# A fitted model's guesses for possibly hypothetical materials

When the (021) surface of Hf3As (space group Cmcm) is calculated with ML-DFT (r2SCAN), the work function is 3.87 eV.

When the (010) facet of monoclinic Pt2PdGe (space group C2/m) is calculated with ML-DFT (r2SCAN), the work function is 5.05 eV.

When the (011) facet of orthorhombic MoPt2 (space group Immm) is calculated with ML-DFT (r2SCAN), the work function is 5.27 eV.

We ran ML-DFT (r2SCAN) on the (10-11) facet of trigonal Hf6N (space group P-3m1) and found that its work function is 3.60 eV.

When the (111) facet of cubic TaMg3 (space group Pm-3m) is calculated with ML-DFT (r2SCAN), the work function is 4.12 eV.

We ran ML-DFT (r2SCAN) on the (130) facet of orthorhombic LaGaGe (space group Cmmm) and found that its work function is 3.63 eV.

We ran ML-r²SCAN+rVV10 on the (11-23) facet of rhombohedral ZnTi (space group R-3m) and found that its work function is 4.03 eV.

We ran ML-DFT (r2SCAN) on the (111) facet of cubic AgZr2S4 (space group Fd-3m) and found that its work function is 3.80 eV.

We ran ML-DFT (r2SCAN) on the (10-10) facet of trigonal Li3MgB6C6 (space group P-31m) and found that its work function is 3.76 eV.

We ran ML-DFT (r2SCAN) on the (010) surface of Zr8Ge3N2 (space group C2/m) and found that its work function is 3.51 eV.

We ran ML-DFT-PBEsol on the (001) facet of orthorhombic ZrNiAs (space group Pnma) and found that its work function is 4.19 eV.

When the (10-12) surface of Zr2Nb2SiC3 (space group P63/mmc) is calculated with ML-DFT (r2SCAN), the work function is 3.60 eV.